Fe2SiO4 [R3m], (11-20) surface
functional: ML-DFT-r2SCAN
ionization potential: 4.50 eV

ordered Sn0.375Ge0.5Si0.125 [P-43m]
functional: ML-DFT-HSE06
estimated band gap: 0.55 eV

AsPt2 [I41/amd], (210) surface
functional: ML-RPBE
adsorption energy of H by RPBE: -0.15 eV

ordered Mg0.5Cd0.5 [Fd-3m], (110) surface
functional: ML-RPBE
adsorption energy of H by RPBE: 0.17 eV

film of PtSn4 on Ge (001)
functional: ML-r2SCAN with HSE06 band edges
remark: this method failed a lab check
electron barrier: 0.65 eV

melt-quenched amorphous Si0.51Al0.28B0.21O1.76
functional: ML-r2SCAN with HSE06's shift
remark: a learned potential made the glass; this method failed a lab check
estimated Tauc gap: 6.96 eV

Ga2Sc6O [Fm-3m], (110) surface
functional: ML-r2SCAN+rVV10
work function: 3.22 eV

crystalline TaTiN2 in contact with a-HfO2, with 2 O/nm² at the interface
functional: ML-DFT-r2SCAN
remark: a learned potential made the glass
unrelaxed work of separation: 3.55 J/m²

film of YC2 on Ga2AsP (001)
functional: ML-DFT-r2SCAN
interface energy: -0.24 J/m²

a-Al0.6Hf0.4O1.7/Ge interface
functional: ML-r2SCAN with hybrid band edges
remark: a learned potential made the glass; this method failed a lab check
electron barrier: 2.90 eV

BiPt5As [P4/mmm]
functional: ML-DFT-r2SCAN
bulk modulus: 174 GPa

W5O12 [P4332]
functional: ML-r2SCAN+U and HSE06
electronic permittivity: 5.67

NbTiNi2O5N [Pbca]
functional: ML-DFT-r2SCAN
formation energy: -2.07 eV/atom

melt-quenched amorphous Ge0.27As0.25Ga0.22Te0.21Se0.05
functional: an ML model of a learned potential
density: 5.02 g/cm³

P4S3Br2 [P-1]
functional: ML-r2SCAN+rVV10
hole mass: 2.75 m_e

melt-quenched amorphous Si0.58Ca0.28La0.14O1.65
functional: ML-r2SCAN+rVV10
remark: a learned potential made the glass
density: 3.29 g/cm³

melt-quenched amorphous Te0.83Si0.1Ge0.04Sb0.03
functional: ML-r2SCAN+rVV10
remark: a learned potential made the glass
formation energy: 0.07 eV/atom

PuPaB4W3 [Pnma], (201) surface
functional: ML-DFT-r2SCAN
work function: 3.65 eV

amorphous SiO2/HfO2 gate stack with 50% Li–50% La oxide dipole layer
functional: ML-DFT-r2SCAN
remark: a learned potential made the glass; this method failed a lab check; the HfO2 is largely crystalline
threshold shift: -0.775 V

Al0.375Ga0.625As/Al0.4375Ga0.5625As on GaAs(001)
functional: ML-HSE06+SOC
remark: this method failed a lab check
electron barrier from the first layer into the second: 0.06 eV

V2Zn2O7 [C2/c], vanadium-site molybdenum
functional: ML-DD-RSH-CAM
remark: further charges may be stable
transition level above valence band (+1/0): 3.66 eV

melt-quenched amorphous silicon scandium oxynitride (Sc/(Si+Sc) = 0.1, N/(N+O) = 0.28)
functional: ML-DFT-HSE06
remark: a learned potential made the glass
estimated gap with tail states: 4.42 eV

amorphous C23N39Ge26H12 at 2.864 g/cm³
functional: ML-r2SCAN+rVV10
remark: a learned potential made the glass
formation energy: -0.15 eV/atom

Sc3SeS2 [P63mc]
functional: ML-DFT-r2SCAN
estimated band gap: 0.00 eV

Zr3Rh4Ge [P4/mmm]
functional: ML-DFT-r2SCAN
formation energy: -0.79 eV/atom

DyCuGe [P63mc], (21-31) surface
functional: ML-DFT-r2SCAN
work function: 3.57 eV

Pm-3m KMgF3(100) on C2/c Bi2Se3O10(110)
functional: ML-r2SCAN+rVV10
remark: this method failed a lab check
work of separation: 0.48 J/m²

Ir3CoS6 [R3]
functional: ML-DFT-HSE06
formation energy: -0.56 eV/atom

W, Sb in dilute solid solution
functional: ML-DFT-r2SCAN
heat of solution from its element: 2.21 eV

melt-quenched amorphous Te0.7Ga0.16Ge0.14
functional: ML-r2SCAN+D3
remark: a learned potential made the glass
formation energy: -0.07 eV/atom

melt-quenched amorphous Ba0.48Ag0.27Se0.25
functional: ML-r2SCAN+rVV10
remark: a learned potential made the glass
density: 5.56 g/cm³

cubic LiCl (100)/monoclinic ZrSe3 (001) heterojunction
functional: ML-r2SCAN+rVV10 with HSE06 band edges
valence offset (film less substrate): -2.09 eV